Properties predicted by machine learning for materials that may not exist.

Q: What does an ML model of the study of adsorption in HSE06+D4 (starting from r2SCAN's structures) give for the monoclinic Hf₅Sc₂(3 1 1̄) surface (C2/m, No. 12)?
A: The ΔE_H* (HSE06+D4) is -1.36 eV.

Task: estimate the ML-RPBE result for the tetragonal Nb₂Ru₃Cd(1 0 0) surface (P4/mmm, No. 123).
Answer: E_ads(Cl) from RPBE -1.99 eV

Task: estimate the ML-RPBE result for the (041) surface of Ba2Rh4Si5 (Cmcm).
Answer: E_ads(N) from RPBE -0.30 eV

Q: What does ML-r²SCAN give for the orthorhombic MgSn₂Zn(0 0 1) surface (Pmm2, No. 25)?
A: The ΔE_ads(NH₃) at the r²SCAN level is -0.78 eV.

Task: estimate the ML model of the study of adsorption in HSE06+D4 (starting from r2SCAN's structures) result for the monoclinic Ga₄B₂O₉(1 0 0) surface (C2/m, No. 12).
Answer: ΔE_H* (HSE06+D4) 1.11 eV

Task: estimate the ML-r²SCAN result for the hexagonal Ni₃Pt(0001) surface (P6₃/mmc, No. 194).
Answer: ΔE_C* (r2SCAN) 2.42 eV

Task: estimate the ML-r²SCAN result for the orthorhombic Ti₂GeO₅(1 1 2) surface (Imma, No. 74).
Answer: ΔE_ads(H₂O) at the r²SCAN level -0.93 eV

Q: What does ML-RPBE give for the monoclinic Si₅Ag₁₁Hg₄Sb₅Te₂₄(1 1 1̄) surface (C2/m, No. 12)?
A: The E_ads(H) from RPBE is -0.01 eV.

Task: estimate the ML-RPBE result for the orthorhombic YbGaCu₃Au₂(1 0 0) surface (Cmmm, No. 65).
Answer: E_ads(O) from RPBE -0.57 eV

Q: What does ML-r²SCAN give for the orthorhombic Cu₃Ni(0 0 1) surface (Pnma, No. 62)?
A: The ΔE_ads(COOH) at the r²SCAN level is -1.22 eV.

Task: estimate the ML-r²SCAN result for the orthorhombic Sm₂PdS₅(0 0 1) surface (Pnma, No. 62).
Answer: ΔE_O* (r2SCAN) 1.24 eV

Q: What does ML-RPBE give for the tetragonal Ba₄AsSe₃(1 1 2) surface (I4/mmm, No. 139)?
A: The E_ads(H) from RPBE is -0.41 eV.

Q: What does ML-RPBE give for the (201) surface of Ta3N (C2221)?
A: The energy of adsorption of CO (GGA-RPBE) is -2.55 eV.

Task: estimate the ML-RPBE result for the monoclinic Cs₃GaSe₃(0 0 1) surface (C2/m, No. 12).
Answer: energy of adsorption of CH₃ (GGA-RPBE) 1.89 eV

Q: What does ML-RPBE give for the cubic TiMn₂Sn(1 1 0) surface (Fm3̄m, No. 225)?
A: The energy of adsorption of CO (GGA-RPBE) is -1.73 eV.

Q: What does an ML model of the study of adsorption in HSE06 (starting from r2SCAN's structures) give for the rhombohedral SrW₂O₆(112̄0) surface (R3, No. 146)?
A: The HSE06-calculated hydrogen adsorption energy ΔE_H is -0.31 eV.

Task: estimate the ML-r²SCAN result for the hexagonal Nd₃Zn₃FeCo₆(0001) surface (P6₃/mcm, No. 193).
Answer: ΔE_O* (r2SCAN) -1.92 eV

Q: What does ML-r²SCAN give for the (10-11) surface of ScCo6Ge4 (P-6m2)?
A: The ΔE_Cl* (r2SCAN) is -2.17 eV.

Q: What does an ML model of the study of adsorption in HSE06+D4 (starting from r2SCAN's structures) give for the cubic Ni₆CoO₈(1 1 0) surface (Fm3̄m, No. 225)?
A: The ΔE_H* (HSE06+D4) is -1.83 eV.

Q: What does ML-RPBE give for the tetragonal V₅Sn₄(1 1 2) surface (I4/m, No. 87)?
A: The energy of adsorption of CO (GGA-RPBE) is -1.63 eV.

Task: estimate the ML model of the study of adsorption in HSE06 (starting from r2SCAN+rVV10's structures) result for the orthorhombic Zr₃ZnO(1 3 1) surface (Cmcm, No. 63).
Answer: HSE06-calculated oxygen adsorption energy ΔE_O -3.20 eV

Task: estimate the ML model of the study of adsorption in HSE06+D4 (starting from r2SCAN's structures) result for the (011) surface of TiRuIrPt (Pmmm).
Answer: H₂O adsorption energy (HSE06+D4) -0.96 eV

Q: What does an ML model of the study of adsorption in HSE06+D4 (starting from r2SCAN's structures) give for the orthorhombic Au₄Ge₃Sb₅(0 1 0) surface (Pmn2₁, No. 31)?
A: The CO adsorption energy (HSE06+D4) is -0.36 eV.

Q: What does an ML model of the study of adsorption in HSE06 (starting from r2SCAN+rVV10's structures) give for the cubic Mn₃Zn(1 1 1) surface (Pm3̄m, No. 221)?
A: The HSE06-calculated oxygen adsorption energy ΔE_O is -1.16 eV.